Surrogate-model predictions for known or invented materials.

When a (100) slab of orthorhombic Hg3Ga6F22 (Ama2) is calculated with ML-r2SCAN, the surface energy is 0.4 J/m².

We ran ML-r²SCAN+rVV10 on amorphous Ge25Sb36Sn16Te23 (remark: a learned potential made the glass) and found that its Young's modulus is 35 GPa.

When amorphous Hf0.83Nb0.17O2.085 is calculated with ML-r²SCAN with HSE06's shift (remark: a learned potential made the glass; this method failed a lab check), the estimated Tauc gap is 4.4 eV.

When a (100) slab of cubic ZnRh (P2_13) is calculated with an ML model of the study of adsorption in HSE06+D4 (starting from r²SCAN's structures), the adsorption energy of OH by HSE06+D4 is -0.1 eV.

We ran ML-r²SCAN+rVV10 on tetragonal Pt10In2Cs3S15 (P4_2/nmc) and found that its bulk modulus is 48 GPa.

We ran ML-r2SCAN on orthorhombic Sn2AlLaBa2O9 (Cmcm) and found that its energy of formation is -2.8 eV per atom.

We ran ML-r²SCAN+rVV10 with HSE06 band edges on I41/amd TiO2(112) on Fd-3m ZnGa2O4(111) and found that its valence offset (film less substrate) is -1.2 eV.

When HgGa2Cl8 (C2/m) is calculated with ML-r²SCAN+rVV10, the hole mass is 4 m_e.

When tetragonal AgLa6Ba (P4/mmm) is calculated with ML-r2SCAN, the plasma frequency is 2.5 eV.

When tetragonal Nb5LaBa2O15 (P4/mbm) is calculated with ML-r2SCAN, the estimated band gap is 0.0 eV.

When amorphous Ge39Sb17Se44 is calculated with ML-r²SCAN+rVV10 (remark: a learned potential made the glass), the formation energy is -0.1 eV/atom.

When trigonal Nb2V2C3S2 (P-3m1) is calculated with ML-r²SCAN+D4, the shear modulus is 67 GPa.

We ran ML-r²SCAN+rVV10 on orthorhombic Pb7Sb2F20 (Imm2) and found that its shear modulus is 22 GPa.

We ran an ML model of a dielectric-dependent hybrid + spin-orbit coupling on SrSn0.25Ti0.75O3/Sr0.5Pb0.5TiO3 on NaTaO3(001) (remark: this method failed a lab check) and found that its electron barrier from the first layer into the second is -0.1 eV.

When tetragonal RhLiO2 (I4_1/amd) is calculated with ML-HSE06, the electronic permittivity is 6.1.

When amorphous Ta2O5-HfO2-Al2O3 (36.1 mol% HfO2 and 18 mol% Al2O3, balance Ta2O5) is calculated with ML-r2SCAN (remark: a learned potential made the glass), the static dielectric constant is 16.